# Properties predicted by machine learning

At the ML-DFT (r2SCAN) level, the Ta2Tl2CoCu2O11 (100) surface in P42nm shows an ionization potential of 6.00 eV.
At the ML-DFT (r2SCAN) level, the Nb5MoOs2 (221) surface in P-4m2 shows a surface energy per unit area of 3.06 J m⁻².
According to ML-DFT (r2SCAN), Zr7Nb2N9 in Fm-3m has an incompressibility of 276 GPa.
At the ML-DFT (r2SCAN) level, Mn4Zn4Pd4Pt3Au in Pmmn shows a predicted energy gap of 0.00 eV.